Estimates for ideal, clean interfaces

Calculations on Pb(111) on YAlO3(001) (orthorhombic perovskite structure) with ML-estimated r2SCAN+rVV10 (remark: this method failed a lab check: a work of adhesion's change between two substrates) yield a work of separation of 0.53 J/m². With ML-estimated r2SCAN+rVV10, we obtain for a film of CuAu(101) [P4/mmm] on ZrSiO4(110) [I4_1/amd] (remark: this method failed a lab check: work of separation) a work of separation of 0.93 J/m². With ML-estimated r2SCAN+rVV10, we obtain for P4/mmm CoPt(101) on P42/mnm RuO2(110) a work of separation of 1.65 J/m². With ML-estimated r2SCAN+rVV10, we obtain for Fm-3m Ca(110) on R-3m B6As(01-12) (remark: this method failed a lab check: work of separation) a work of separation of 2.25 J/m². With ML-estimated r2SCAN+rVV10, we obtain for a film of MgPdF6(11-20) [R-3] on Zn2SnO4(001) [Imma] [spinel (100)] a work of separation of 1.13 J/m². Calculations on a film of Pd(111) [Fm-3m] on LaCd(111) [Pm-3m] with ML-estimated r2SCAN+rVV10 yield a work of separation of 3.71 J/m². With ML-estimated r2SCAN+rVV10, we obtain for I-4 Ni3P(110) on Fm-3m NbN(100) a work of separation of 2.36 J/m². With ML-estimated r2SCAN+rVV10, we obtain for a film of ThO2(110) [Fm-3m] on Na2O(110) [Fm-3m] a work of separation of 2.01 J/m².